## orthorhombic GeSe(100)/orthorhombic SrCaGe(001) junction
ML-r2SCAN+rVV10 results
remark: this method failed a lab check
work per unit area to separate the interface into two free surfaces: 1.1 J/m²

## cubic antiperovskite Sr3BiN(110)/monoclinic HfO2(11-1) junction
ML-r2SCAN+rVV10 results
remark: this method failed a lab check
work per unit area to separate the interface into two free surfaces: 0.6 J/m²

## rhombohedral Ni3S2(10-11)/orthorhombic SrZrO3(001) junction
ML-r2SCAN+rVV10 results
remark: this method failed a lab check
work per unit area to separate the interface into two free surfaces: 1.1 J/m²

## hexagonal BaNiO3(10-10)/hexagonal WS2(0001) junction
ML-r2SCAN+rVV10 results
remark: this method failed a lab check
work per unit area to separate the interface into two free surfaces: 0.3 J/m²

## cubic RbBr(110)/cubic CsPbF3(100) junction
ML-r2SCAN+rVV10 results
remark: this method failed a lab check
work per unit area to separate the interface into two free surfaces: 0.3 J/m²

## cubic CoAl2O4(111)/fcc Cu(110) junction, lattice match 3
ML-r2SCAN+rVV10 results
remark: this method failed a lab check
work per unit area to separate the interface into two free surfaces: 1.7 J/m²

## body-centered cubic Na(110)/orthorhombic YFeO3(110) junction
ML-r2SCAN+rVV10 results
remark: this method failed a lab check
work per unit area to separate the interface into two free surfaces: 1.4 J/m²

## orthorhombic CaH2(100)/tetragonal Nb3B2(110) junction
ML-r2SCAN+rVV10 results
remark: this method failed a lab check
work per unit area to separate the interface into two free surfaces: 2.5 J/m²

## monoclinic ZnSiO3(110)/cubic Si(100) junction, lattice match 4
ML-r2SCAN+rVV10 results
remark: this method failed a lab check
work per unit area to separate the interface into two free surfaces: 1.4 J/m²

## P4/nmm TmOI(001) on Pm-3m BaZrO3(100)
ML-r2SCAN+rVV10 results
remark: this method failed a lab check
work per unit area to separate the interface into two free surfaces: 0.4 J/m²

## Cmcm YGe(010) on Fm-3m Cs2PbCl6(110), fit 2
ML-r2SCAN+rVV10 results
remark: this method failed a lab check
work per unit area to separate the interface into two free surfaces: 2.4 J/m²

## cubic InAs(110)/orthorhombic TaVO5(100) junction
ML-r2SCAN+rVV10 results
remark: this method failed a lab check
work per unit area to separate the interface into two free surfaces: 0.4 J/m²

## cubic SrO(100)/tetragonal Y2BiO2(103) junction
ML-r2SCAN+rVV10 results
remark: this method failed a lab check
work per unit area to separate the interface into two free surfaces: 0.9 J/m²

## tetragonal Ba4Sb2O(001)/tetragonal Ga2Te5(100) junction, lattice match 2
ML-r2SCAN+rVV10 results
remark: this method failed a lab check
work per unit area to separate the interface into two free surfaces: 0.5 J/m²

## cubic TiW(100) [bcc (100)]/tetragonal NbP(101) junction
ML-r2SCAN+rVV10 results
remark: this method failed a lab check
work per unit area to separate the interface into two free surfaces: 4.4 J/m²

## P63mc GaN(10-10) on Fdd2 Ba3P4(010)
ML-r2SCAN+rVV10 results
remark: this method failed a lab check
work per unit area to separate the interface into two free surfaces: 1.1 J/m²

## body-centered cubic Nb(111)/hexagonal MnTe(0001) junction
ML-r2SCAN+rVV10 results
remark: this method failed a lab check
work per unit area to separate the interface into two free surfaces: 2.1 J/m²

## D8m W5Si3(101)/orthorhombic Zn2SnO4(010) [spinel (110)] junction
ML-r2SCAN+rVV10 results
remark: this method failed a lab check
work per unit area to separate the interface into two free surfaces: 3.2 J/m²

## fcc Cu(111)/rutile-type RuO2(110) junction
ML-r2SCAN+rVV10 results
remark: this method failed a lab check
work per unit area to separate the interface into two free surfaces: 2.0 J/m²

## I-42d MgGeP2(100) on I-42d CdSnAs2(110)
ML-r2SCAN+rVV10 results
remark: this method failed a lab check
work per unit area to separate the interface into two free surfaces: 1.1 J/m²

## tetragonal WSi2(110)/hexagonal InN(11-20) junction
ML-r2SCAN+rVV10 results
remark: this method failed a lab check
work per unit area to separate the interface into two free surfaces: 2.4 J/m²

## trigonal HfSe2(0001)/monoclinic InGa3N4(010) [wurtzite (11-20)] junction, lattice match 2
ML-r2SCAN+rVV10 results
remark: this method failed a lab check
work per unit area to separate the interface into two free surfaces: 0.4 J/m²

## cubic CsCl(110)/orthorhombic FeAl6(111) junction, lattice match 4
ML-r2SCAN+rVV10 results
remark: this method failed a lab check
work per unit area to separate the interface into two free surfaces: 0.4 J/m²

## monoclinic TaSe3(001)/tetragonal CdAs2(110) junction
ML-r2SCAN+rVV10 results
remark: this method failed a lab check
work per unit area to separate the interface into two free surfaces: 0.5 J/m²

## P42/mnm IrO2(101) on I-4 InPS4(100)
ML-r2SCAN+rVV10 results
remark: this method failed a lab check
work per unit area to separate the interface into two free surfaces: 1.0 J/m²

## cubic SrCl2(110)/cubic ZrRu(100) junction
ML-r2SCAN+rVV10 results
remark: this method failed a lab check
work per unit area to separate the interface into two free surfaces: 1.0 J/m²

## tetragonal BaO2(001)/cubic LaNi2(100) junction
ML-r2SCAN+rVV10 results
remark: this method failed a lab check
work per unit area to separate the interface into two free surfaces: 4.4 J/m²

## R-3c FeBO3(0001) on P63/mmc Nb2AlC(0001)
ML-r2SCAN+rVV10 results
remark: this method failed a lab check
work per unit area to separate the interface into two free surfaces: 3.2 J/m²

## monoclinic MoTe2(001)/α-Li3N(10-10) junction
ML-r2SCAN+rVV10 results
remark: this method failed a lab check
work per unit area to separate the interface into two free surfaces: 0.6 J/m²

## P3121 IrGe4(0001) on Pm-3m SrTiO3(100), fit 4
ML-r2SCAN+rVV10 results
remark: this method failed a lab check
work per unit area to separate the interface into two free surfaces: 1.3 J/m²

## F-43m CdSe(110) on P63/mmc C(0001)
ML-r2SCAN+rVV10 results
remark: this method failed a lab check
work per unit area to separate the interface into two free surfaces: 0.2 J/m²

## tetragonal Sn(100)/orthorhombic GeAsSe(001) junction
ML-r2SCAN+rVV10 results
remark: this method failed a lab check
work per unit area to separate the interface into two free surfaces: 0.3 J/m²